Values estimated by a neural network for known or invented materials (not calculations).

Formula	Functional	Remark	Result
Al0.9375Ga0.0625As0.5625P0.4375–AlGaAs (Al fraction 0.875) heterointerface, strained to GaAs (110)	ML-HSE06+SOC	this method failed a lab check	valence-band edge of Al0.9375Ga0.0625As0.5625P0.4375 above that of Al0.875Ga0.125As -0.19 eV
Si0.90625Ge0.03125Sn0.0625–ZnSTe (Te fraction 0.5625) heterointerface, strained to Si0.21875Ge0.78125 (001)	ML-HSE06+SOC	this method failed a lab check	valence-band edge of Si0.90625Ge0.03125Sn0.0625 above that of ZnS0.4375Te0.5625 0.27 eV
ZnCdSe (Zn fraction 0.25)–In0.5Al0.5As0.3125P0.6875 heterointerface, strained to InP (001)	ML-HSE06+SOC	this method failed a lab check	valence-band edge of Zn0.25Cd0.75Se above that of In0.5Al0.5As0.3125P0.6875 -0.36 eV
In0.25Al0.75P0.4375Sb0.5625/In0.375Al0.625As on In0.625Ga0.375As(110)	ML-HSE06+SOC	this method failed a lab check	valence-band edge of In0.25Al0.75P0.4375Sb0.5625 above that of In0.375Al0.625As 0.32 eV
Cd0.0625Mg0.9375Se0.6875Te0.3125/Al0.9375Ga0.0625Sb on GaSb(001)	ML-HSE06+SOC	this method failed a lab check	valence-band edge of Cd0.0625Mg0.9375Se0.6875Te0.3125 above that of Al0.9375Ga0.0625Sb -1.59 eV
Al0.4375Ga0.5625As0.3125P0.6875–AlAsP (P fraction 0.625) heterointerface, strained to GaP (001)	ML-HSE06+SOC	this method failed a lab check	valence-band edge of Al0.4375Ga0.5625As0.3125P0.6875 above that of AlAs0.375P0.625 0.29 eV
SiGe (Ge fraction 0.1875)–SiGe (Ge fraction 0.65625) heterointerface, strained to Si (001)	ML-HSE06+SOC	this method failed a lab check	valence-band edge of Si0.8125Ge0.1875 above that of Si0.34375Ge0.65625 -0.49 eV
InAlAs (In fraction 0.1875)–In0.6875Al0.25Ga0.0625P heterointerface, strained to InP (001)	ML-HSE06+SOC	this method failed a lab check	valence-band edge of In0.1875Al0.8125As above that of In0.6875Al0.25Ga0.0625P 0.14 eV
In0.125Ga0.875P0.75Sb0.25–Al0.5Ga0.5As0.375Sb0.625 heterointerface, strained to InP (110)	ML-HSE06+SOC	this method failed a lab check	valence-band edge of In0.125Ga0.875P0.75Sb0.25 above that of Al0.5Ga0.5As0.375Sb0.625 -0.15 eV
SiGe (Ge fraction 0.90625)–AlPSb (Sb fraction 0.375) heterointerface, strained to GaAs0.75Sb0.25 (110)	ML-HSE06+SOC	this method failed a lab check	valence-band edge of Si0.09375Ge0.90625 above that of AlP0.625Sb0.375 0.85 eV
Hg0.625Mg0.375S0.8125Se0.1875–AlAsSb (Sb fraction 0.5) heterointerface, strained to GaAs0.9375P0.0625 (001)	ML-HSE06+SOC	this method failed a lab check	valence-band edge of Hg0.625Mg0.375S0.8125Se0.1875 above that of AlAs0.5Sb0.5 -1.24 eV
In0.125Ga0.875Sb/In0.875Al0.125P on InAs(001)	ML-HSE06+SOC	this method failed a lab check	valence-band edge of In0.125Ga0.875Sb above that of In0.875Al0.125P 0.94 eV
In0.3125Ga0.6875As0.125Sb0.875–AlAsSb (Sb fraction 0.875) heterointerface, strained to In0.625Al0.375As (001)	ML-HSE06+SOC	this method failed a lab check	valence-band edge of In0.3125Ga0.6875As0.125Sb0.875 above that of AlAs0.125Sb0.875 0.57 eV
AlAsP (P fraction 0.8125)–AlGaAs (Al fraction 0.9375) heterointerface, strained to GaAs (110)	ML-HSE06+SOC	this method failed a lab check	valence-band edge of AlAs0.1875P0.8125 above that of Al0.9375Ga0.0625As -0.32 eV
ZnTe–CdS0.1875Se0.3125Te0.5 heterointerface, strained to GaSb (001)	ML-HSE06+SOC	this method failed a lab check	valence-band edge of ZnTe above that of CdS0.1875Se0.3125Te0.5 0.29 eV
In0.4375Ga0.5625As0.4375Sb0.5625/Al0.6875Ga0.3125As0.4375Sb0.5625 on GaSb(110)	ML-HSE06+SOC	this method failed a lab check	valence-band edge of In0.4375Ga0.5625As0.4375Sb0.5625 above that of Al0.6875Ga0.3125As0.4375Sb0.5625 0.23 eV
In0.625Ga0.375As0.5625P0.4375–AlAsSb (Sb fraction 0.875) heterointerface, strained to InP (001)	ML-HSE06+SOC	this method failed a lab check	valence-band edge of In0.625Ga0.375As0.5625P0.4375 above that of AlAs0.125Sb0.875 -0.49 eV
Al0.625Ga0.375P0.625Sb0.375/AlAs0.9375P0.0625 on GaP(001)	ML-HSE06+SOC	this method failed a lab check	valence-band edge of Al0.625Ga0.375P0.625Sb0.375 above that of AlAs0.9375P0.0625 0.77 eV
AlAs0.875Sb0.125/In0.875Al0.125P on In0.1875Al0.8125P(001)	ML-HSE06+SOC	this method failed a lab check	valence-band edge of AlAs0.875Sb0.125 above that of In0.875Al0.125P 0.18 eV
InAs0.1875P0.8125/In0.1875Ga0.8125As0.5625Sb0.4375 on Al0.25Ga0.75Sb(001)	ML-HSE06+SOC	this method failed a lab check	valence-band edge of InAs0.1875P0.8125 above that of In0.1875Ga0.8125As0.5625Sb0.4375 -0.58 eV
InP–Al0.5Ga0.5As0.75Sb0.25 heterointerface, strained to InAs (001)	ML-HSE06+SOC	this method failed a lab check	valence-band edge of InP above that of Al0.5Ga0.5As0.75Sb0.25 -0.46 eV
GaAsSb (Sb fraction 0.5)–Zn0.75Mg0.25S0.125Te0.875 heterointerface, strained to ZnTe (001)	ML-HSE06+SOC	this method failed a lab check	valence-band edge of GaAs0.5Sb0.5 above that of Zn0.75Mg0.25S0.125Te0.875 0.79 eV
AlAsSb (Sb fraction 0.1875)–In0.1875Al0.8125As0.6875Sb0.3125 heterointerface, strained to GaAs (001)	ML-HSE06+SOC	this method failed a lab check	valence-band edge of AlAs0.8125Sb0.1875 above that of In0.1875Al0.8125As0.6875Sb0.3125 -0.37 eV
InAlAs (In fraction 0.625)–In0.625Ga0.375As0.625P0.375 heterointerface, strained to In0.9375Al0.0625As0.4375Sb0.5625 (001)	ML-HSE06+SOC	this method failed a lab check	valence-band edge of In0.625Al0.375As above that of In0.625Ga0.375As0.625P0.375 -0.14 eV